Learned estimates of DFT results for real and hypothetical materials (not first-principles results)

Within ML-HSE06, orthorhombic Sr4Zr3O10 [Cmce] is found to have an index of refraction of 1.95.
tetragonal Pu2Co2H3F9 [P4_2/mnm] was studied in ML-HSE06, where its index of refraction equals 1.605.
Within ML-HSE06, CuAl2VN4 [I-42m] is found to have an index of refraction of 2.61.
monoclinic Ba2Ge3O8 [C2/m] was studied in ML-r2SCAN, where its index of refraction equals 1.88.
Within ML-HSE06, orthorhombic Ca2IrO4 [Pbca] is found to have an index of refraction of 2.37.
tetragonal Bi2ZnIrO6 [I4/m] was studied in ML-r2SCAN, where its index of refraction equals 3.23.
Within ML-r2SCAN0, of the electrons alone, at long wavelengths, Na2Hf3O6(O2) [P-1] is found to have an index of refraction of 1.71.
triclinic GdYO3 [P-1] was studied in ML-r2SCAN, where its index of refraction equals 2.00.